Estimated by a model fitted to DFT

compound, space group, system, functional, remark, result
wurtzite BeO, -, Ba_Be with a neighbouring V_Be with charge -2, ML-HSE06, -, long-range migration barrier 2.65 eV
wurtzite GaN, -, Fe interstitial beside Li replacing a Ga atom, estimated HSE06, -, "complex binding energy, Li_Ga(0) + Fe_i(+2) → Li_Ga–Fe_i(+2) 3.14 eV"
Sc2O3, Ia-3, "Ge in interstitial configuration, q = 0, bixbyite", ML-r2SCAN, -, migration barrier 1.07 eV
monoclinic HfO2, -, interstitial Ni and substitutional N on the O site on neighbouring sites, surrogate HSE06, shallow levels aren't counted, thermodynamic +1/0 level above the valence band 2.86 eV
BN, F-43m, interstitial Cr as a nearest neighbour of O occupying one N site, ML-estimated HSE06, -, binding energy associated with O_N(+1) + Cr_i(+2) → O_N–Cr_i(+3) -2.08 eV
zinc-blende InP, F-43m, Cl replacing a P atom paired with N replacing a P atom, ML-HSE06, -, neutral-state association energy 0.27 eV
sapphire (Al2O3), -, Ag on Al's site next to Fe on Al's site, estimated HSE06, shallow levels aren't counted, ε(+2/+1) referenced to the valence band edge 0.36 eV
β-Ga2O3, -, Li on Ga's site next to Ni on Ga's site, ML-estimated HSE06, -, "binding energy, neutral complex from neutral partners 0.82 eV"
4H-SiC, -, C on Si's site next to Zn on Si's site, estimated HSE06, shallow levels aren't counted, energy of the 0/-1 transition above the valence band top 0.49 eV
bixbyite In2O3, Ia-3, extra Be atom between lattice sites immediately neighbouring a single Li atom replacing In, ML-predicted HSE06, shallow levels aren't counted, energy of the +2/+1 transition below the conduction band bottom 2.53 eV
monoclinic ZrO2, P21/c, P substituting for O paired with a Co atom at an interstitial site, estimated HSE06, -, fixed-charge binding energy for P_O(-1) + Co_i(+1) → P_O–Co_i(0) 0.75 eV
wurtzite AlN, -, Re occupying one Al site in the first coordination shell of one Ca atom in place of a host Al atom, ML-predicted HSE06, -, energy gain upon Ca_Al(-1) + Re_Al(-1) → Ca_Al–Re_Al(-2) -0.31 eV